Rough figures, taken from calculations and perturbed at random

approximate HSE06 predicts that a defect pair of Zr on the La site and an O-site vacancy (Zr_{La}–V_{O}) in A-type La2O3 has an Eb (Zr_{La}^{+} + V_{O}^{0} → (Zr_{La}–V_{O})^{+}, > 0 is attractive) of 0.62 eV.
approximate HSE06 predicts that a defect pair of Mn on the Ga site and a Li interstitial (Mn_{Ga}–Li_{i}) in wurtzite GaN has an Eb (Mn_{Ga}^{-} + Li_{i}^{+} → (Mn_{Ga}–Li_{i})^{0}, > 0 is attractive) of 0.91 eV.
approximate HSE06 gives a defect pair of Mg on the Zr site and Mg on the Zr site (Mg_{Zr}–Mg_{Zr}) in monoclinic O2Zr (space group P21/c, #14) an Eb (Mg_{Zr}^{2-} + Mg_{Zr}^{0} → (Mg_{Zr}–Mg_{Zr})^{2-}, > 0 is attractive) of 0.89 eV.
approximate HSE06 gives a defect pair of Ba on the Hf site and Si on the Hf site (Ba_{Hf}–Si_{Hf}) in monoclinic HfO2 (remark: the host may rearrange around Ba_Hf–Si_Hf(0); the host may rearrange around Ba_Hf(0)) an Eb (Ba_{Hf}^{0} + Si_{Hf}^{0} → (Ba_{Hf}–Si_{Hf})^{0}, > 0 is attractive) of 1.89 eV.
approximate HSE06 gives a defect pair of Si on the Al site and an O-site vacancy (Si_{Al}–V_{O}) in α-Al2O3 (space group R-3c, #167) (remark: Si_Al–v_O can rearrange into a lower defect) an Eb (neutral defects, > 0 is attractive) of 0.54 eV.
approximate HSE06 predicts that a defect pair of Al on the Hf site and Al on the Hf site (Al_{Hf}–Al_{Hf}) in ordered Hf0.5Zr0.5O2 (space group Pc, #7) (ordered alloy) has an Eb (Al_{Hf}^{-} + Al_{Hf}^{-} → (Al_{Hf}–Al_{Hf})^{2-}, > 0 is attractive) of -0.37 eV.
approximate HSE06 gives a defect pair of a C antisite on the Si site and Ga on the Si site (C_{Si}–Ga_{Si}) in 4H-CSi (space group P63mc, #186) an Eb (neutral defects, > 0 is attractive) of 0.46 eV.
approximate HSE06 predicts that a defect pair of F on the O site and Ga on the Ge site (F_{O}–Ga_{Ge}) in tetragonal GeO2 has an Eb (F_{O}^{+} + Ga_{Ge}^{-} → (F_{O}–Ga_{Ge})^{0}, > 0 is attractive) of 0.6 eV.
approximate HSE06 gives a defect pair of Al on the Zn site and a Zn-site vacancy (Al_{Zn}–V_{Zn}) in zincite (OZn) an Eb (neutral defects, > 0 is attractive) of 2.54 eV.
approximate HSE06 predicts that a defect pair of Hf on the In site and a Ga-site vacancy (Hf_{In}–V_{Ga}) in GaInO4Zn (space group P2/m, #10) (ordered alloy) (remark: Hf_In–v_Ga can rearrange into a lower defect; the host may rearrange around v_Ga(0); v_Ga can rearrange into a lower defect) has an Eb (neutral defects, > 0 is attractive) of 1.42 eV.
approximate HSE06 predicts that a defect pair of Hf on the Al site and an Al-site vacancy (Hf_{Al}–V_{Al}) in wurtzite AlN (remark: v_Al can rearrange into a lower defect) has an Eb (Fermi energy at the valence band edge, > 0 is attractive) of -0.33 eV.
approximate HSE06 gives a defect pair of Mg on the In site and Mg on the In site (Mg_{In}–Mg_{In}) in c-In2O3 (remark: the host may rearrange around Mg_In–Mg_In(+1); the host may rearrange around Mg_In(+1)) an Eb (Mg_{In}^{0} + Mg_{In}^{+} → (Mg_{In}–Mg_{In})^{+}, > 0 is attractive) of 1.41 eV.